This document contains no calculations or measurements, only machine-learned estimates of what each named method would give. Some random noise has been added.

ML-r2SCAN | the interface between Fe(110) and ZnF₂(110) containing 8.5 O atoms per square nanometre (remark: not checked against measurements) | impurity-modified work of separation | about 0.3 J/m2
ML-r2SCAN | an interface holding an amount of O equivalent to 2/3 ML between Mo(110) and Sr-terminated SrHfO₃(010) (remark: not checked against measurements) | relaxed separation energy per unit area | 0.7 J/m2
Applied to a Pd substitutional neighboring an interstitial Ni atom in Si (elemental silicon), ML-HSE06 gives the E$_{b}$ for neutral pair from neutral constituents (> 0 is attractive) as about 1.7 eV.
Question: For the Cr_Si–As_Ge center in zinc-blende SiGe (F-43m, ordered alloy structure), what is the pairing energy (positive = bound) for neutral defects in ML-HSE06? Answer: 1.7 eV.
Checked the ML-HSE06 Eb (energy cost of separating the pair) for neutral pair from neutral constituents for the complex formed by a S dopant on an O site and an O vacancy in rock-salt MgO and got -0.13 eV.
The relaxed separation energy per unit area that ML-r2SCAN assigns to the Fe(110)/NaCl(110) stack with 9.1 atoms of C per square nanometre between the layers (remark: not checked against measurements) is 0.4 J/m2.
As for RuAl(110) deposited over 3.5e14 N atoms per square centimetre on polar orthorhombic hafnia-type HfO₂(210) (remark: this method failed a lab check: a work of adhesion's change between two substrates), the relaxed work of adhesion with ML-r2SCAN+rVV10 comes out at 1.4 J/m2.
The ML-r2SCAN+rVV10 prediction for the relaxed interfacial work of separation of TiO2-terminated SrTiO₃(001) covered first with 8.2 atoms/nm² of B and then with Mo(110) (remark: this method failed a lab check: a work of adhesion's change between two substrates) is about 2.80 J/m2.
Our ML-HSE06 estimate of the interstitial trapping energy (energy before capture minus energy after, neutral charge states throughout) for diamond cubic Si (Fd-3m) containing an interstitial Fe atom attached to a complex of one vacancy and two S on adjoining lattice sites is 1.9 eV.
